Estimates for ideal, clean interfaces

surrogate r2SCAN+rVV10 gives α-W(100) on olivine-type Ca₂GeO₄(100) (remark: this method failed a lab check: work of separation) a work of separation of 1.2 J/m². surrogate r2SCAN+rVV10 gives I-4 ZnIn2Se4(100) on Fm-3m MgO(100) a work of separation of 0.2 J/m². surrogate r2SCAN+rVV10 gives P-62m TaN(10-11) on P63/mmc Mg(0001) a work of separation of 2.1 J/m². surrogate r2SCAN+rVV10 predicts that trigonal HfTe₂(0001) on rhombohedral CdCl₂(0001) (remark: this method failed a lab check: work of separation) has a work of separation of 0.3 J/m². surrogate r2SCAN+rVV10 gives hexagonal AuSn(101̄0) on tetragonal La₂Pd₂O₅(100) (remark: this method failed a lab check: work of separation) a work of separation of 1 J/m². surrogate r2SCAN+rVV10 gives D88 Ti₅Si₃(101̄0) on fcc Cu(111) a work of separation of 3.6 J/m². surrogate r2SCAN+rVV10 gives hexagonal AlN(112̄0) on orthorhombic InGaN₂(010) [wurtzite (10-10)] a work of separation of 2.1 J/m². surrogate r2SCAN+rVV10 predicts that a film of W(110) on CaMoO₄(001) (remark: this method failed a lab check: a work of adhesion's change between two substrates) has a work of separation of 1.6 J/m². surrogate r2SCAN+rVV10 predicts that cubic CoGa(111) on monoclinic Nb₂Se₃(101̄) has a work of separation of 1.7 J/m². surrogate r2SCAN+rVV10 gives hexagonal SrPd₅(0001) on B2 TbMg(100) a work of separation of 4 J/m². surrogate r2SCAN+rVV10 predicts that a film of TiN(001) on KTaO₃(110) (remark: this method failed a lab check: a work of adhesion's change between two substrates) has a work of separation of 1.1 J/m². surrogate r2SCAN+rVV10 predicts that bcc Na(111) on tetragonal V₃B₂(110) has a work of separation of 1.7 J/m². surrogate r2SCAN+rVV10 predicts that rhombohedral RhF₃(101̄4) on NaCl-type NaH(100) has a work of separation of 3.1 J/m². surrogate r2SCAN+rVV10 gives cubic Ir(110) on cubic ScAl₃(100) a work of separation of 5.4 J/m². surrogate r2SCAN+rVV10 predicts that Rh(111) on TaN(110) (rock salt structure) (remark: this method has passed no lab check, and failed one on pairs that react) has a work of separation of 4.5 J/m². surrogate r2SCAN+rVV10 gives a film of Sr(001) on MgWO₄(1̄11) (remark: this method failed a lab check: a work of adhesion's change between two substrates) a work of separation of 1.4 J/m². surrogate r2SCAN+rVV10 predicts that marcasite-type OsSb₂(101) on rhombohedral NaLuS₂(0001) has a work of separation of 0.5 J/m². surrogate r2SCAN+rVV10 gives L10 NbIr(101) on β-PbF₂(111) (remark: this method failed a lab check: work of separation) a work of separation of 1.4 J/m². surrogate r2SCAN+rVV10 gives cubic GaSb(100) on SiC(100) [F4̄3m] a work of separation of 3.3 J/m². surrogate r2SCAN+rVV10 predicts that fcc Pb(111) on orthorhombic Cu₂GeTe₃(101) has a work of separation of 0.8 J/m². surrogate r2SCAN+rVV10 gives hexagonal Be(0001) on hexagonal Ti₂GaC(101̄0) a work of separation of 2.1 J/m². surrogate r2SCAN+rVV10 predicts that tetragonal FePt(101) on orthorhombic Sr₂Ge(100) (remark: this method failed a lab check: work of separation) has a work of separation of 1.3 J/m². surrogate r2SCAN+rVV10 predicts that P63/mmc Pt2Si3(0001) on P6/mmm AlB2(10-12) has a work of separation of 2.6 J/m². surrogate r2SCAN+rVV10 gives P63/mmc V2AlC(0001) on I4/mcm Ba3SiO5(112) (remark: this method failed a lab check: work of separation) a work of separation of 0.8 J/m².